Estimates, from a fitted model

For each compound: ML-estimated Debye temperature [K]; ML-estimated highest zone-centre phonon frequency [cm^-1]; ML-estimated energy of formation [eV/atom]; ML-estimated room-temperature thermal conductivity [W/(cm K)]; ML-estimated volume per atom [Å³]
NbTiMoTaZn is 296 288 -0.18 0.193 16.6
Li2AlP (space group F-43m) is 554 447 -0.63 0.075 16.5
Y2Mn3(AsO)2 is 299 443 -1.8 0.0313 16.1
Fe4PdCd is 322 284 -0.01 0.321 13.9
LuAuPt4 is 238 235 -0.62 0.173 16.9
LaAl2Sn2 is 257 294 -0.49 0.287 26
HfTaTiN3 is 538 609 -1.6 0.223 10.7
Mn2N is 493 575 -0.38 0.105 10.3